CuTiGeAs in P4/nmm by ML-r²SCAN => atomization energy per atom with SOC 4.23 eV per atom